Output of a DFT surrogate for known or invented materials (not simulated directly):

When V2Co9Zn in P4/mmm, tetragonal is calculated with ML-r²SCAN (remark: without LO-TO splitting), the highest phonon wavenumber at q = 0 (without LO–TO splitting) is 329 cm⁻¹. We ran ML-r2SCAN+U on K5TcO6 in C2/m (remark: without LO-TO splitting) and found that its highest phonon wavenumber at q = 0 (without LO–TO splitting) is 691 cm⁻¹. When Fr6Bi2Pb5F32 in C2/m, monoclinic is calculated with ML-r2SCAN+rVV10 (remark: without LO-TO splitting), the highest phonon wavenumber at q = 0 (without LO–TO splitting) is 550 cm⁻¹. We ran ML-r²SCAN on CrOSe in C2/m (remark: without LO-TO splitting) and found that its highest phonon wavenumber at q = 0 (without LO–TO splitting) is 552 cm⁻¹. We ran ML-r²SCAN on PrNiSbO6 in R3m, rhombohedral (remark: without LO-TO splitting) and found that its highest phonon wavenumber at q = 0 (without LO–TO splitting) is 721 cm⁻¹. We ran ML-r2SCAN+U on KRaIrTaO6 in F-43m, cubic (remark: without LO-TO splitting) and found that its highest phonon wavenumber at q = 0 (without LO–TO splitting) is 808 cm⁻¹. We ran ML-r2SCAN+U on BaNiTeO6 in P312, trigonal (remark: without LO-TO splitting) and found that its highest phonon wavenumber at q = 0 (without LO–TO splitting) is 695 cm⁻¹. We ran ML-r2SCAN+U on ErSc3Mn5Pb3O16 in Pc, monoclinic (remark: without LO-TO splitting) and found that its highest phonon wavenumber at q = 0 (without LO–TO splitting) is 644 cm⁻¹.